Machine-learning estimates for real and hypothetical materials (not simulated directly).

amorphous SiO2/HfO2 with an oxide layer of 50% Sr and 50% Ti / ML-r2SCAN meta-GGA (remark: a learned potential made the glass; this method failed a lab check; the HfO2 is largely crystalline) / ΔVt: -0.63 V
amorphous SiO2–HfO2 dielectric stack incorporating a layer of Mg–Y–O with cation fractions of 75% Mg and 25% Y / ML-r2SCAN meta-GGA (remark: a learned potential made the glass; this method failed a lab check; the HfO2 is largely crystalline) / ΔVt: -0.37 V
amorphous SiO2–HfO2 dielectric stack incorporating a layer of Ba–Tc–O with cation fractions of 75% Ba and 25% Tc / ML-r2SCAN meta-GGA (remark: a learned potential made the glass; this method failed a lab check; the HfO2 is largely crystalline) / ΔVt: -1.05 V
amorphous SiO2–HfO2 dielectric stack incorporating a layer of V–Gd–O with cation fractions of 75% V and 25% Gd / ML-r2SCAN meta-GGA (remark: a learned potential made the glass; this method failed a lab check; the HfO2 is largely crystalline) / ΔVt: -0.24 V
amorphous SiO2–HfO2 dielectric stack incorporating a layer of Ba–Ho–O with cation fractions of 75% Ba and 25% Ho / ML-r2SCAN meta-GGA (remark: a learned potential made the glass; this method failed a lab check; the HfO2 is largely crystalline) / ΔVt: -1.15 V
amorphous SiO2/HfO2 with an oxide layer of 75% P and 25% U / ML-r2SCAN meta-GGA (remark: a learned potential made the glass; this method failed a lab check; the HfO2 is largely crystalline) / ΔVt: -0.53 V
amorphous SiO2–HfO2 dielectric stack incorporating a layer of Ge–Ce–O with cation fractions of 75% Ge and 25% Ce / ML-r2SCAN meta-GGA (remark: a learned potential made the glass; this method failed a lab check; the HfO2 is largely crystalline) / ΔVt: -0.30 V
amorphous SiO2/HfO2 with an oxide layer of 50% P and 50% V / ML-r2SCAN meta-GGA (remark: a learned potential made the glass; this method failed a lab check; the HfO2 is largely crystalline) / ΔVt: -0.39 V
amorphous SiO2–HfO2 dielectric stack incorporating a layer of Mo–P–O with cation fractions of 75% Mo and 25% P / ML-r2SCAN meta-GGA (remark: a learned potential made the glass; this method failed a lab check; the HfO2 is largely crystalline) / ΔVt: -0.29 V
amorphous SiO2/HfO2 with an oxide layer of 50% Pa and 50% V / ML-r2SCAN meta-GGA (remark: a learned potential made the glass; this method failed a lab check; the HfO2 is largely crystalline) / ΔVt: -0.26 V
amorphous SiO2/HfO2 with an oxide layer of 75% Be and 25% Y / ML-r2SCAN meta-GGA (remark: a learned potential made the glass; this method failed a lab check; the HfO2 is largely crystalline) / ΔVt: -0.07 V
amorphous SiO2/HfO2 with an oxide layer of 50% Ta and 50% Y / ML-r2SCAN meta-GGA (remark: a learned potential made the glass; this method failed a lab check; the HfO2 is largely crystalline) / ΔVt: -0.19 V